Neural-network predictions (not simulated directly):

Al2BiP [I-42d] was studied in ML-r2SCAN+rVV10, where its basal-plane hole effective mass equals 0.44 mₑ.
Ra4Ge3AmO12 [R-3m] was studied in ML-r2SCAN+U, where its basal-plane hole effective mass equals 6.5 mₑ.